Estimated by a model fitted to DFT

We ran estimated r2SCAN+rVV10 on P4/mbm Ta3B2(110) on Cmcm FeAl6(100) and found that its separation work is 3.88 J/m².

We ran estimated r2SCAN+rVV10 on SrMg2N2(0001) on SnS(100) and found that its separation work is 0.54 J/m².